ML estimates for known or invented materials (not simulated directly)

With ML-DFT-r2SCAN, we obtain for AlGaN2(000-1) with a Mo overlayer an interface energy of 1.45 J m-2.
Calculations on CoFePd4Y3Zn6 (1 0 0) in F222 with an ML model of the study of adsorption in HSE06+D4 (starting from r²SCAN's structures) yield a HSE06+D4 adsorption energy of oxygen of -1.70 eV.
With ML-DFT-r2SCAN, we obtain for amorphous SiO2/HfO2 with an oxide layer of 75% Ta and 25% Mo (remark: a learned potential made the glass; this method failed a lab check; the HfO2 is largely crystalline) a change in threshold voltage of -0.286 V.
Calculations on the interface of LaAlxIn1−xO3 (x = 0.5) with LaGaxSc1−xO3 (x = 0.5), strained to NaNbO3 (001) with an ML model of a dielectric-dependent hybrid + SOC (remark: this method failed a lab check) yield a conduction band offset ΔE_c (positive if lower in LaAl0.5In0.5O3) of 0.26 eV.